Rough figures, taken from calculations and perturbed at random.

This section concerns Bi incorporated on As or P sites at the In0.5Ga0.5As/InP(001) heterojunction interface (1.43×10¹⁴ cm⁻²), whose dopant energy on the P lattice site in the second InP atomic layer from the interface, relative to the primary interface site in approximate DFT-r2SCAN is about 0.01 eV.
Note that the approximate DFT-r2SCAN energy on the Ga site in the fourth atomic layer of GaAs relative to the main interface site for Cd incorporated on Al or Ga sites at the Al0.5Ga0.5As/GaAs(001) heterojunction interface (1.56×10¹⁴ cm⁻²) is about -0.04 eV.
In the case of an interfacial S_Ge or S_Si defect in the Si0.5Ge0.5/Si(111) heterostructure (1.95×10¹⁴ cm⁻²) (remark: the alloy is an ordered stand-in), the ΔE (substituting for Si in bulk Si0.5Ge0.5, relative to the main interface site) from approximate DFT-r2SCAN is about 0.17 eV.
With approximate DFT-r2SCAN, the total energy with the impurity replacing As in the first atomic layer of In0.5Ga0.5As minus that with it at the main interface site for Bi incorporated on As or P sites at the In0.5Ga0.5As/InP(001) heterojunction interface (1.43×10¹⁴ cm⁻²) is 0.04 eV.
For Ge incorporated on Al or Ga sites at the Al0.5Ga0.5As/GaAs(001) heterojunction interface (1.56×10¹⁴ cm⁻²), we find the approximate DFT-r2SCAN dopant energy on the Ga lattice site in the second GaAs atomic layer from the interface, relative to the primary interface site to be about 0.09 eV.
Going by approximate DFT-r2SCAN, the dopant energy on the P lattice site in the second In0.5Al0.5P atomic layer from the interface, relative to the primary interface site for interfacial P-site As in the In0.5Al0.5P/In0.5Ga0.5P(001) heterostructure (1.55×10¹⁴ cm⁻²) should be about 0.07 eV.
Approximate DFT-HSE06 puts the ΔE (substituting for As in bulk GaAs, relative to the main interface site) for interfacial As-site N in the In0.25Ga0.75As/GaAs(001) heterostructure (1.56×10¹⁴ cm⁻²) at about 0.19 eV.
Estimated ΔE (substituting for Si in bulk Si0.5Ge0.5, relative to the main interface site) for Si0.5Ge0.5 on Ge(001) with a substitutional In impurity (Ge or Si site) at the interface (1.55×10¹⁴ cm⁻²) (remark: the alloy is an ordered stand-in) (approximate DFT-HSE06): about 0.26 eV.
Approximate DFT-r2SCAN puts the total energy with the impurity replacing Si in the interior of Si minus that with it at the main interface site for Zn incorporated on Ge or Si sites at the boundary between the Ge layer and the underlying Si(111) (1.95×10¹⁴ cm⁻²) at about 0.83 eV.
Approximate DFT-HSE06 ΔE (substituting for Ga in bulk GaAs, relative to the main interface site) for Mg incorporated on Ga or In sites at the In0.25Ga0.75As/GaAs(001) heterojunction interface (1.56×10¹⁴ cm⁻²): 0.30 eV.
The value we adopt for the approximate DFT-r2SCAN total energy with the impurity replacing Si in the first atomic layer of Si0.75Ge0.25 minus that with it at the main interface site of Sb in place of Ge or Si at the interface of Si on Si0.75Ge0.25(001) (1.66×10¹⁴ per cm²) (remark: the alloy is an ordered stand-in) is 0.07 eV.
For the ΔE (substituting for Al in bulk AlN, relative to the main interface site) for Mn incorporated on Al or Ga sites at the AlN/GaN(0001) heterojunction interface (2.85×10¹⁴ cm⁻²) (remark: a nearly equal site gives another shift), the approximate DFT-HSE06 value is -0.01 eV.
The short answer is that the approximate DFT-HSE06 dopant energy on the Ge lattice site in the second Si0.5Ge0.5 atomic layer from the interface, relative to the primary interface site for C in place of Ge or Si at the interface of Si0.5Ge0.5 on Ge(001) (1.55×10¹⁴ per cm²) (remark: the alloy is an ordered stand-in) is about 0.1 eV.
For a system consisting of an interfacial P_Ge or P_Si defect in the Si0.5Ge0.5/Si(001) heterostructure (1.69×10¹⁴ cm⁻²) (remark: the alloy is an ordered stand-in), the approximate DFT-HSE06 ΔE (substituting for Ge in bulk Si0.5Ge0.5, relative to the main interface site) is 0.13 eV.
According to approximate DFT-HSE06, the dopant energy on the Si lattice site in the second Si0.75Ge0.25 atomic layer from the interface, relative to the primary interface site for an interfacial In_Ge or In_Si defect in the Si0.75Ge0.25/Si(001) heterostructure (1.69×10¹⁴ cm⁻²) (remark: the alloy is an ordered stand-in) equals -0.02 eV.
Note on interfacial P-site Te in the In0.5Al0.5P/In0.5Ga0.5P(001) heterostructure (1.55×10¹⁴ cm⁻²): energy at the P site in the seventh atomic layer of In0.5Ga0.5P relative to the main interface site with approximate DFT-r2SCAN is -0.07 eV.
